Estimated by a model fitted to DFT

estimated r2SCAN+rVV10 run on YI3 (0001)/CaMoO4 (112) finished: work of separation per unit area = 0.25 J m-2
estimated r2SCAN+rVV10 run on hexagonal CdSe (0001)A/SnSb2Te4 (0001) finished: work of separation per unit area = 0.21 J m-2
estimated r2SCAN+rVV10 run on Pt (100)/Ti3Al (0001) finished: work of separation per unit area = 6.23 J m-2
estimated r2SCAN+rVV10 run on bcc W (111)/BaHBr (001) (remark: this method failed a lab check: work of separation) finished: work of separation per unit area = 0.61 J m-2
estimated r2SCAN+rVV10 run on Cu (001) bonded to MgB-ended MgB2 (10−14) (remark: this method has passed no lab check, and failed one on pairs that react) finished: interface separation energy = 2.78 J m-2
estimated r2SCAN+rVV10 run on Ti2N (110)/AlInN2 (110) [wurtzite (10-10)] (remark: this method failed a lab check: work of separation) finished: work of separation per unit area = 3.05 J m-2
estimated r2SCAN+rVV10 run on PtSb (10-11)/LiRhO2 (0001) (remark: this method failed a lab check: work of separation) finished: work of separation per unit area = 0.86 J m-2
estimated r2SCAN+rVV10 run on TaB2 (10-11)/Zr2Si (101) finished: work of separation per unit area = 3.36 J m-2